formula; symmetry; functional; estimated band gap including spin-orbit coupling [eV]
Rb4OIBr; No. 63; ML-HSE06; 1.91
Zr3LiPd2Al3; No. 189; ML-r2SCAN; 0.00